Estimated by a model fitted to DFT

| formula | functional | remark | reversible work per unit area to separate the interface into two free surfaces [J/m2] |
|---|---|---|---|
| Mo (110)–Y-terminated YB₂ (11−21) (aluminium diboride type) interface | estimated r2SCAN+rVV10 | this method has passed no lab check, and failed one on pairs that react | 2.4 |